Estimates, from a fitted model

For each compound: ML-estimated static dielectric constant; ML-estimated mean atomic volume [Å³]
Ba₂La₀.₉₄Al₀.₀₆NbO₆: 44.1 15.8
Hf₃SiO₈: 16.4 10.7
TaTiGaO₆: 35.8 10.8
LuIrO₃: 13.2 11.3
aluminium monosulfide (AlS): 8.7 21
SmSe0.7ClO0.3: 13.9 23
CsNdW₂O₈: 13.4 14.7
Cd₃HgS₄: 10.3 25
AsH10SN3O2: 5.4 9.7
MgHfTa2O8: 22.0 11.5
Eu₃CdF₈: 8.4 15.3
orthorhombic YSnNbO₆ (space group Pbcn, No. 60): 18.7 12.5
ErCeO3: 20.7 14.8
AlTeP: 13.5 24
Li₈Mg₂V₈SeO₂₉: 9.0 12.1
CdS0.95Se0.05: 9.0 25